A fitted model's guesses for real and hypothetical materials (not first-principles results).

Task: estimate the ML-r2SCAN+rVV10 result for NaBiTiO4 in P2/c.
Answer: energy of formation -2.4 eV/atom

Q: What does ML-r2SCAN+U give for Li<sub>6</sub>O<sub>28</sub>P<sub>8</sub>Sr<sub>5</sub> in P-1?
A: The energy of formation is -2.9 eV/atom.

Q: What does ML-r2SCAN give for Ca<sub>16</sub>Ge<sub>24</sub>Pd<sub>2</sub>Ru<sub>3</sub> in P4<sub>2</sub>/mnm?
A: The energy of formation is -0.6 eV/atom.

Q: What does ML-r2SCAN give for Co<sub>7</sub>Ge<sub>4</sub> in Cm?
A: The energy of formation is 0.0 eV/atom.

Task: estimate the ML-r2SCAN+U result for Ag<sub>2</sub>CuNi<sub>3</sub>O<sub>8</sub> in P4<sub>3</sub>32.
Answer: energy of formation -0.7 eV/atom

Task: estimate the ML-r2SCAN result for LiTi5Ga6 in Immm.
Answer: energy of formation -0.5 eV/atom

Q: What does ML-r2SCAN+rVV10 give for ordered KLi<sub>2</sub>Al<sub>2.625</sub>In<sub>0.375</sub>AsP<sub>3</sub> in Imm2?
A: The energy of formation is -0.8 eV/atom.

Q: What does ML-r2SCAN give for Al<sub>2</sub>CuLa<sub>3</sub>O<sub>9</sub> in P-3c1?
A: The energy of formation is -3.2 eV/atom.

Q: What does ML-r2SCAN give for BiCHf<sub>3</sub> in R-3m?
A: The energy of formation is -0.5 eV/atom.

Q: What does ML-r2SCAN give for ordered LiGaTe<sub>0.5</sub>Se<sub>1.5</sub> in P6<sub>3</sub>mc?
A: The energy of formation is -0.9 eV/atom.

Task: estimate the ML-r2SCAN result for Li<sub>5</sub>O<sub>8</sub>Rh<sub>3</sub> in P1.
Answer: energy of formation -1.6 eV/atom

Q: What does ML-r2SCAN give for GeHg<sub>2</sub>Os<sub>3</sub>Zr<sub>3</sub> in C2/m?
A: The energy of formation is -0.4 eV/atom.